Estimated by a model fitted to DFT

Crystal & Theory & Remark & Work of separation [J/m²] \\
\hline
Al(001) on LiYF4(112) (scheelite structure) & ML-r²SCAN+rVV10 & this method failed a lab check: a work of adhesion's change between two substrates & 0.34 \\
LaZn$_{5}$(10-10)/LaSn$_{3}$(111) junction & ML-r²SCAN+rVV10 & - & 1.76 \\